Estimated by a model fitted to DFT

monoclinic ZrO2, substitutional Sn on the Zr sublattice beside Ga in place of one Zr atom by ML-HSE06 -> binding energy associated with Ga_Zr(0) + Sn_Zr(0) → Ga_Zr–Sn_Zr(0) 0.19 eV
HfZrO4 (Pc), complex of the C_i defect and B at a site normally held by Hf at nearest-neighbour separation, an ordered alloy by ML-estimated HSE06 -> energy lowering upon pairing, B_Hf(-1) + C_i(+2) → B_Hf–C_i(+1) 3.32 eV